crystal; theory; Schottky barrier height for electrons [eV]
In(101)/MgF2(110); ML-r²SCAN+rVV10 with HSE06 band edges; 2.33
Ir(111)/MgWO4(−111); ML-r²SCAN+rVV10 with HSE06 band edges; 1.30
Au(111)/Li3PO4(110); ML-r²SCAN+rVV10 with HSE06 band edges; 5.44
V(110) on LiYF4(101) (scheelite structure); ML-r²SCAN+rVV10 with HSE06 band edges; 3.41
Au(001)/GaN(11−20); ML-r²SCAN+rVV10 with HSE06 band edges; 1.46
Mo(110)/BaO-terminated BaSnO3(001); ML-r²SCAN+rVV10 with HSE06 band edges; -0.64
Na(110)/CdF2(110); ML-r²SCAN+rVV10 with HSE06 band edges; -0.22
Pd(001)/Li3PO4(110); ML-r²SCAN+rVV10 with HSE06 band edges; 5.02